Rough figures, taken from calculations and perturbed at random

zincblende gallium arsenide in No. 216, Si–Cu defect pair (Si_As–Cu_Ga)
functional: approximate DFT-HSE06
remark: Cu_Ga–Si_As can rearrange into a lower defect
Eb (energy cost of separating the pair) for Fermi energy at mid-gap: -0.49 eV

wurtzite AlN in P63mc, Si on Al's site next to interstitial N
functional: approximate DFT-HSE06
Eb (energy cost of separating the pair) for Si_Al[+] + N_i[-] → (Si_Al-N_i)[0]: 0.85 eV

zincblende aluminum arsenide in No. 216, vacancy–C defect pair (V_Al–C_As)
functional: approximate DFT-HSE06
remark: C_As–v_Al(0) can rearrange into a lower defect; C_As–v_Al can rearrange into a lower defect; v_Al can rearrange into a lower defect
Eb (energy cost of separating the pair) for neutral pair from neutral constituents: 0.6 eV

wurtzite gallium nitride, O–Li defect pair (O_N–Li_Ga)
functional: approximate DFT-HSE06
Eb (energy cost of separating the pair) for Li_Ga[-] + O_N[+] → (Li_Ga-O_N)[0]: 1.06 eV

beta-silicon nitride in No. 176, Mg–Mg defect pair (Mg_Si–Mg_Si)
functional: approximate DFT-HSE06
remark: the host may rearrange around Mg_Si–Mg_Si(0)
Eb (energy cost of separating the pair) for Mg_Si[0] + Mg_Si[0] → (Mg_Si-Mg_Si)[0]: 2.1 eV

4H-silicon carbide, Ti–P defect pair (Ti_Si–P_C)
functional: approximate DFT-HSE06
Eb (energy cost of separating the pair) for P_C[+] + Ti_Si[-] → (P_C-Ti_Si)[0]: 1.03 eV

diamond-cubic Ge in Fd-3m, Al on Ge's site next to As on Ge's site
functional: approximate DFT-HSE06
Eb (energy cost of separating the pair) for Al_Ge[-] + As_Ge[+] → (Al_Ge-As_Ge)[0]: 0.56 eV

theta-alumina, vacancy–Mg defect pair (V_Al–Mg_Al)
functional: approximate DFT-HSE06
remark: Mg_Al–v_Al(-4) may not be converged; Mg_Al–v_Al can rearrange into a lower defect; v_Al(-3) may not be converged
Eb (energy cost of separating the pair) for Fermi energy at the conduction band edge: -1.03 eV

monoclinic zirconia in No. 14, Hf–Ga defect pair (Hf_Zr–Ga_Zr)
functional: approximate DFT-HSE06
Eb (energy cost of separating the pair) for neutral pair from neutral constituents: -0.32 eV

diamond cubic Si in Fd-3m, In on Si's site next to P on Si's site
functional: approximate DFT-HSE06
Eb (energy cost of separating the pair) for neutral pair from neutral constituents: 1.97 eV

bixbyite yttrium oxide, F–F defect pair (F_O–F_O)
functional: approximate DFT-HSE06
Eb (energy cost of separating the pair) for F_O[-] + F_O[0] → (F_O-F_O)[-]: 0.13 eV

2H-tungsten disulfide, N–N defect pair (N_S–N_S)
functional: approximate DFT-HSE06
Eb (energy cost of separating the pair) for neutral pair from neutral constituents: 0.14 eV